Estimated by a model fitted to DFT

At the ML-predicted r²SCAN+rVV10 level, AuSn(10-11) grown on Cd(0001) shows a separation work of 1.31 J m-2.

According to ML-predicted r²SCAN+rVV10, PtIn$_2$(110) grown on CuAlSe$_2$(110) (remark: this method failed a lab check: work of separation) has a separation work of 0.85 J m-2.

At the ML-predicted r²SCAN+rVV10 level, MoC(10−11) with a Ni(001) overlayer (remark: this method has passed no lab check, and failed one on pairs that react) shows an ideal work of separation (W$_{sep}$) of 4.26 J m-2.

At the ML-predicted r²SCAN+rVV10 level, Pd$_2$Ge(10-10) grown on Nb$_4$N$_5$(100) shows a separation work of 2.28 J m-2.

At the ML-predicted r²SCAN+rVV10 level, MoP$_2$(010) grown on YH$_2$(111) shows a separation work of 1.96 J m-2.

According to ML-predicted r²SCAN+rVV10, ZrH$_2$(112) grown on tetragonal BaTiO$_3$(110) (remark: this method failed a lab check: work of separation) has a separation work of 1.92 J m-2.

At the ML-predicted r²SCAN+rVV10 level, Y$_4$C$_5$(100) grown on Ir(100) shows a separation work of 3.21 J m-2.

At the ML-predicted r²SCAN+rVV10 level, Fd-3m SrPd2(100) on P63mc PbI2(0001) (remark: this method failed a lab check: work of separation) shows a separation work of 0.75 J m-2.

At the ML-predicted r²SCAN+rVV10 level, NdCd(110) grown on VB(010) shows a separation work of 3.19 J m-2.

According to ML-predicted r²SCAN+rVV10, Ta$_3$Al$_2$C(100) grown on BaNiF$_6$(10-10) (remark: this method failed a lab check: work of separation) has a separation work of 4.02 J m-2.

According to ML-predicted r²SCAN+rVV10, Cmcm Zr3AlN(010) on I-42m V3S(110) has a separation work of 3.43 J m-2.

At the ML-predicted r²SCAN+rVV10 level, Im-3m Mo(110) on R-3m PtCoO2(0001) shows a separation work of 6.86 J m-2.

At the ML-predicted r²SCAN+rVV10 level, Pt$_2$Ge$_3$(001) grown on In(001) shows a separation work of 1.6 J m-2.

According to ML-predicted r²SCAN+rVV10, Gd$_2$BiO$_2$(001) grown on ThNi$_2$(10-11) has a separation work of 2.38 J m-2.

At the ML-predicted r²SCAN+rVV10 level, PtTe$_2$(0001) grown on AlAs(111)A (remark: this method failed a lab check: work of separation) shows a separation work of 0.69 J m-2.

According to ML-predicted r²SCAN+rVV10, Ba$_2$ZnAs$_2$(110) grown on CaWO$_4$(112) has a separation work of 0.58 J m-2.

At the ML-predicted r²SCAN+rVV10 level, Al-terminated Ti$_2$AlN(0001) with a Be(0001) overlayer (remark: this method has passed no lab check, and failed one on pairs that react) shows an ideal work of separation (W$_{sep}$) of 2.52 J m-2.

At the ML-predicted r²SCAN+rVV10 level, Pnnm CrB4(100) on I41md TaAs(103) shows a separation work of 3.31 J m-2.

At the ML-predicted r²SCAN+rVV10 level, rhombohedral LaAlO$_3$(10-14) grown on Ba$_3$SiO$_5$(112) shows a separation work of 0.68 J m-2.

At the ML-predicted r²SCAN+rVV10 level, LaSe(100) grown on Ag$_2$SO$_4$(001) (remark: this method failed a lab check: work of separation) shows a separation work of 1.44 J m-2.

At the ML-predicted r²SCAN+rVV10 level, Zr$_9$S$_2$(001) grown on TaNi$_2$(001) shows a separation work of 4.42 J m-2.

According to ML-predicted r²SCAN+rVV10, I4/mcm Ni2B(101) on P6/mmm YCu5(10-10) has a separation work of 3.64 J m-2.

According to ML-predicted r²SCAN+rVV10, BaGeO$_3$(001) grown on monoclinic ZrO$_2$(110) has a separation work of 1.27 J m-2.

According to ML-predicted r²SCAN+rVV10, Ni$_3$Ge(110) grown on Pt$_2$Ge(10-10) has a separation work of 3.87 J m-2.